Neural-network predictions for real and hypothetical materials.

Within ML-r²SCAN+D3, melt-quenched amorphous Ge12As13Se18S57 (remark: a learned potential made the glass) is found to have a formation energy of -0.08 eV/atom. Within ML-r²SCAN+D3, melt-quenched amorphous Ga12Ge24As20Te37Se7 (remark: a learned potential made the glass) is found to have a formation energy of -0.04 eV/atom. amorphous As41Ga13Si7Te39 was studied in ML-r²SCAN+D3 (remark: a learned potential made the glass), where its formation energy equals -0.02 eV/atom. melt-quenched amorphous Ga14Ge50Sb4S32 was studied in ML-r²SCAN+D3 (remark: a learned potential made the glass), where its formation energy equals -0.20 eV/atom. Within ML-r²SCAN, amorphous Si55Al29Ta16 oxide (remark: a learned potential made the glass) is found to have a formation energy of -2.95 eV/atom. Within ML-r²SCAN, amorphous As56Al44 oxide (remark: a learned potential made the glass) is found to have a formation energy of -2.43 eV/atom. Within ML-r²SCAN, amorphous As38Ti37Zr25 oxynitride with 23% N (remark: a learned potential made the glass) is found to have a formation energy of -2.20 eV/atom. Within ML-r²SCAN, melt-quenched amorphous (SiO2)0.368(Al2O3)0.158(Y2O3)0.158(SrO)0.316 (remark: a learned potential made the glass) is found to have a formation energy of -3.31 eV/atom. amorphous La50Al44Ti6 oxide was studied in ML-r²SCAN (remark: a learned potential made the glass), where its formation energy equals -3.41 eV/atom. melt-quenched amorphous (Al2O3)0.379(SiO2)0.552(TiO2)0.069 was studied in ML-r²SCAN (remark: a learned potential made the glass), where its formation energy equals -3.03 eV/atom. melt-quenched amorphous Si0.65Ta0.23Al0.12O1.028N0.685 was studied in ML-r²SCAN (remark: a learned potential made the glass), where its formation energy equals -2.09 eV/atom. Within ML-r²SCAN+D3, melt-quenched amorphous Ge16As19Se25S40 (remark: a learned potential made the glass) is found to have a formation energy of -0.14 eV/atom. Within ML-r²SCAN, amorphous Si76Y16Ta8 oxynitride with 25% N (remark: a learned potential made the glass) is found to have a formation energy of -2.51 eV/atom. Within ML-r²SCAN+D3, melt-quenched amorphous Ge20Sb8Te53Se19 (remark: a learned potential made the glass) is found to have a formation energy of 0.00 eV/atom. melt-quenched amorphous As50Sb10Se40 (at.%) was studied in ML-r²SCAN+D3 (remark: a learned potential made the glass), where its formation energy equals 0.01 eV/atom. Within ML-r²SCAN, amorphous As oxynitride with 40% N (remark: a learned potential made the glass) is found to have a formation energy of -1.12 eV/atom. melt-quenched amorphous Ge13Si6S81 was studied in ML-r²SCAN+D3 (remark: a learned potential made the glass), where its formation energy equals -0.18 eV/atom. Within ML-r²SCAN, melt-quenched amorphous (Y2O3)0.429(Al2O3)0.357(SiO2)0.214 (remark: a learned potential made the glass) is found to have a formation energy of -3.43 eV/atom. amorphous Sb14Ga9Te41Se36 was studied in ML-r²SCAN+D3 (remark: a learned potential made the glass), where its formation energy equals -0.12 eV/atom. Within ML-r²SCAN, amorphous As79Ti21 oxynitride with 13% N (remark: a learned potential made the glass) is found to have a formation energy of -1.88 eV/atom. amorphous Si67Ti33 oxynitride with 37% N was studied in ML-r²SCAN (remark: a learned potential made the glass), where its formation energy equals -2.18 eV/atom. amorphous Si54La43Ti3 oxynitride with 10% N was studied in ML-r²SCAN (remark: a learned potential made the glass), where its formation energy equals -3.12 eV/atom. amorphous Si66Al34 oxynitride with 6% N was studied in ML-r²SCAN (remark: a learned potential made the glass), where its formation energy equals -2.82 eV/atom. Within ML-r²SCAN, amorphous Mg42Si29Ta20Al9 oxide (remark: a learned potential made the glass) is found to have a formation energy of -2.96 eV/atom.